# Values estimated by a neural network for real and hypothetical materials (not simulated directly)

ML-r2SCAN gives Sr2RuRh3Si4 [P-4m2] a plasma frequency of 3.87 eV. ML-r2SCAN gives GaNbZn6 [P4/mmm] a plasma frequency of 4.43 eV. ML-r2SCAN predicts that BaIn3Sn2 [C2/m] has a plasma frequency of 3.31 eV. ML-r2SCAN gives CaTi2N3 [Immm] a plasma frequency of 3.00 eV.